Estimated by a model fitted to DFT

| Crystal | Functional | Remark | Work of separation [J/m²] |
|---|---|---|---|
| Pbcn W2C(101) on R-3m NaTmS2(0001) | surrogate r²SCAN+rVV10 | this method failed a lab check: work of separation | 1.6 |
| NbAs(101) [I41md]/Th(111) [Fm-3m] junction | surrogate r²SCAN+rVV10 | - | 3.13 |
| P63/m Nb3S4(10-10) on Pm-3m MgAu(110) | surrogate r²SCAN+rVV10 | - | 1.69 |
| Cs2ZrCl6(100) [Fm-3m]/MgSiN2(010) [Pna21] junction | surrogate r²SCAN+rVV10 | - | 0.3 |
| YCu5(10-10) [P6/mmm]/ScGe(001) [Cmcm] junction | surrogate r²SCAN+rVV10 | - | 2.43 |
| TbMg(100) [Pm-3m]/OsP2(101) [Pnnm] junction | surrogate r²SCAN+rVV10 | this method failed a lab check: work of separation | 3.55 |
| AlB2(10-11) [P6/mmm]/YGa2(0001) [P6/mmm] junction | surrogate r²SCAN+rVV10 | - | 2.58 |
| TaB2(10-11) [P6/mmm]/Zr3AlN(001) [Cmcm] junction | surrogate r²SCAN+rVV10 | - | 3.35 |
| Mo3Ga(100) [Pm-3n]/ScTaO4(010) [P2/c] junction | surrogate r²SCAN+rVV10 | this method failed a lab check: work of separation | 1.82 |
| I41/amd YSi2(101) on Im-3m Mo(110) | surrogate r²SCAN+rVV10 | - | 3.74 |
| LaZn(110) [Pm-3m]/K3AuO(110) [Pm-3m] junction | surrogate r²SCAN+rVV10 | this method failed a lab check: work of separation | 1.3 |
| P4/mbm Mo3B2(100) on Pca21 PtGeSe(010) | surrogate r²SCAN+rVV10 | this method failed a lab check: work of separation | 2.65 |
| SiO2(100) (rutile type) covered by Ba(110) | surrogate r²SCAN+rVV10 | this method failed a lab check: a work of adhesion's change between two substrates | 0.99 |
| P213 PtAl(100) on I41/amd Mo2N(101) | surrogate r²SCAN+rVV10 | - | 3.67 |
| ilmenite-structured ZnTiO3(10−14) covered by Ca(001) | surrogate r²SCAN+rVV10 | this method failed a lab check: a work of adhesion's change between two substrates | 2.1 |
| ZnCN2(110) [I-42d]/InGaN2(100) [Pmc21] [wurtzite (11-20)] junction | surrogate r²SCAN+rVV10 | - | 1.11 |
| Si3Ge(210) [P-4m2] [diamond structure (310)]/Cu2CdGeSe4(001) [I-42m] junction | surrogate r²SCAN+rVV10 | - | 0.9 |
| Fdd2 Y3Ge5(011) on P42/n Zr3Ge(100) | surrogate r²SCAN+rVV10 | - | 3.31 |
| ScPt(111) [Pm-3m]/TaIr3(111) [Pm-3m] junction | surrogate r²SCAN+rVV10 | - | 3.72 |
| Sn(110) [I41/amd]/LiO(0001) [P63/mmc] junction | surrogate r²SCAN+rVV10 | this method failed a lab check: work of separation | 0.71 |
| FePt(100) [P4/mmm]/ZnSe2(110) [Pa-3] junction | surrogate r²SCAN+rVV10 | this method failed a lab check: work of separation | 1.91 |
| Nb-terminated aluminium diboride-structured NbB2(0001) covered by Re(0001) | surrogate r²SCAN+rVV10 | this method has passed no lab check, and failed one on pairs that react | 5.62 |
| Pnma BaCl2(100) on P42/mnm CoF2(100) | surrogate r²SCAN+rVV10 | - | 0.77 |
| YSi2(001) [I41/amd]/MnPt(001) [P4/mmm] junction | surrogate r²SCAN+rVV10 | - | 4.25 |
| P42/mnm TaO2(100) on I4/mcm Mo5Si3(110) | surrogate r²SCAN+rVV10 | - | 2.21 |
| Cu3Au(111) [Pm-3m]/HgCdTe2(001) [P-4m2] [zincblende (100)] junction | surrogate r²SCAN+rVV10 | this method failed a lab check: work of separation | 1.04 |
| TiTc(110) [Pm-3m]/CoPt(001) [P4/mmm] junction | surrogate r²SCAN+rVV10 | - | 4.95 |
| Pt3Ge(112) [I4/mcm]/AlP(110) [F-43m] junction | surrogate r²SCAN+rVV10 | this method failed a lab check: work of separation | 2.14 |
| BaO(100) [Fm-3m]/RbBr(110) [Fm-3m] junction | surrogate r²SCAN+rVV10 | - | 0.27 |
| P-6m2 MoC(10-10) on R-3 CaSnO3(0001) | surrogate r²SCAN+rVV10 | this method failed a lab check: work of separation | 0.69 |
| P63/mmc ZrNi3(0001) on Pnma LaGaO3(110) | surrogate r²SCAN+rVV10 | this method failed a lab check: work of separation | 2.31 |
| Nb2B3(010) [Cmcm]/LiPd(0001) [P-6m2] junction | surrogate r²SCAN+rVV10 | - | 3.91 |